AgCuAl2O4 (P-6m2), N on O's site, in the growth that favours it most; ML-r2SCAN with HSE06 band edges (remark: further charges may be stable); formation energy with Fermi level in mid gap: 4.06 eV
BaTiO3 (Pm, no. 6), missing O atom; ML-r2SCAN with HSE06 band edges (remark: further charges may be stable); transition level above valence band (+1/0): 3.66 eV
NaSrCuF6 (P312, no. 149); ML-DFT (r2SCAN); predicted band gap: 2.32 eV
Pd on 3C-SiC(001); ML-r2SCAN with HSE06 band edges (remark: this method failed a lab check); electron barrier: 0.71 eV
GaSb0.875As0.125/Ga0.375Al0.625As0.75Sb0.25 heterostructure, coherently strained to (001)-oriented GaAs; ML-HSE06 + spin-orbit coupling (remark: this method failed a lab check); hole barrier from the first layer into the second: 0.97 eV
BaEr2Si3O10 (P21/m, no. 11); ML-DFT (r2SCAN); mean electron mass: 0.48 m_e
BaBeP2O7 (P-1, no. 2); ML-DFT (r2SCAN); shear modulus: 37.9 GPa
Na3La2CeTe6 (Aem2, no. 39); ML-r2SCAN+rVV10; shear modulus: 18.6 GPa
a-(GeO2)0.622(ZrO2)0.238(HfO2)0.104(Bi2O3)0.036; ML-DFT (r2SCAN) (remark: a learned potential made the glass); static dielectric constant: 11.4
SrBiTeO6 (P-31c, no. 163); ML-DFT (r2SCAN); shear modulus: 37.4 GPa
a-(WO3)0.605(SnO2)0.314(In2O3)0.081; ML-r2SCAN+rVV10 (remark: a learned potential made the glass); formation energy: -2.06 eV/atom
CsLiAl2Te4 (P3121, no. 152); ML-hybrid DFT (HSE06); predicted band gap: 2.76 eV